# ML estimates for materials that may not exist

Calculations on the (0 0 1) surface of SrW2Ge2 (I4/mmm) with ML-DFT-r2SCAN yield a γ_surf of 0.9 J/m².

With ML-r2SCAN+rVV10, we obtain for the (0001) surface of AlF (R-3m) a γ_surf of 0.1 J/m².

Calculations on the (0001) surface of YThCoNiP3 (R3m) with ML-r2SCAN+rVV10 yield a γ_surf of 1.8 J/m².

Calculations on the (01-15) surface of LaPtAl (P3m1) with ML-DFT-r2SCAN yield a γ_surf of 1.1 J/m².

With ML-DFT-r2SCAN, we obtain for the (001) surface of ScMgTa14C8N8 (Pm) a γ_surf of 1.5 J/m².

Calculations on the (001) surface of NbFeSb (P4/mmm) with ML-DFT-r2SCAN yield a γ_surf of 1.2 J/m².

Calculations on the (0 0 1) surface of Cd3CuO4 (I4/mmm) with ML-DFT-r2SCAN yield a γ_surf of 0.7 J/m².

Calculations on the (01-12) surface of NiAuBi2 (P-3m1) with ML-DFT-r2SCAN yield a γ_surf of 0.6 J/m².

Calculations on the (0001) surface of ScBe3Al4B16 (P6/mmm) with ML-DFT-r2SCAN yield a γ_surf of 1.6 J/m².

Calculations on the (11-20) surface of InGaSe3 (P6_1) with ML-DFT-r2SCAN yield a γ_surf of 0.4 J/m².

Calculations on the (0 1 1) surface of GaAsSe3 (C2/m) with ML-DFT-r2SCAN yield a γ_surf of 0.1 J/m².

Calculations on the (0 1 1) surface of Ca2Au3Sn (Fmmm) with ML-DFT-r2SCAN yield a γ_surf of 0.7 J/m².

Calculations on the (1 0 0) surface of Ni3CrSe4 (P-43m) with ML-DFT-r2SCAN yield a γ_surf of 0.4 J/m².

With ML-r2SCAN+rVV10, we obtain for the (1 0 0) surface of Si2Ag7Se8S7 (Amm2) a γ_surf of 0.3 J/m².

With ML-r2SCAN+rVV10, we obtain for the (102) surface of Mg2PdCuZn2 (I-42d) a γ_surf of 1.4 J/m².

Calculations on the (0 0 1) surface of K2ZrSe3 (P2_1/c) with ML-r2SCAN+rVV10 yield a γ_surf of 0.3 J/m².